ML-r2SCAN+rVV10 gives La(111) deposited on Sr-terminated SrMoO3(001) (cubic perovskite type) (remark: this method failed a lab check) a separation work of 1.43 J/m^2.
ML-r2SCAN+rVV10 predicts that Ni(001) deposited on LaScO3(001) (orthorhombic perovskite type) (remark: this method failed a lab check) has a separation work of 1.86 J/m^2.
ML-r2SCAN+rVV10 predicts that W(110) deposited on MoB2(01−12) (rhombohedral MoB2 type) (remark: this method failed a lab check) has a separation work of 4.64 J/m^2.
ML-r2SCAN+rVV10 gives Co(0001) deposited on NiSi2(111) (fluorite type) (remark: this method failed a lab check) a separation work of 3.46 J/m^2.
ML-r2SCAN+rVV10 predicts that Cr(110) deposited on HfSiO4(100) (zircon type) (remark: this method failed a lab check) has a separation work of 1.45 J/m^2.
ML-r2SCAN+rVV10 gives CuZn(110) deposited on N-terminated Ta2N(0001) (ε-Fe2N type) (remark: this method failed a lab check) a separation work of 1.69 J/m^2.
ML-r2SCAN+rVV10 gives RuAl(110) deposited on MoO3(100) (molybdite type) (remark: this method failed a lab check) a separation work of 1.30 J/m^2.
ML-r2SCAN+rVV10 gives Cu(111) deposited on TiO2(101) (anatase structure) (remark: this method failed a lab check) a separation work of 0.79 J/m^2.
ML-r2SCAN+rVV10 gives Cu3Au(111) deposited on LaInO3(001) (orthorhombic perovskite type) (remark: this method failed a lab check) a separation work of 1.30 J/m^2.
ML-r2SCAN+rVV10 predicts that Ru(0001) deposited on Mo2C(110) (ζ-Fe2N type) (remark: this method failed a lab check) has a separation work of 4.70 J/m^2.
ML-r2SCAN+rVV10 predicts that Rh(001) on Ta2C(01−11) (anti-CdI2 structure) (remark: this method failed a lab check) has a separation work of 5.19 J/m^2.
ML-r2SCAN+rVV10 gives Ru(0001) on NaTaO3(120) (orthorhombic perovskite structure) (remark: this method failed a lab check) a separation work of 1.16 J/m^2.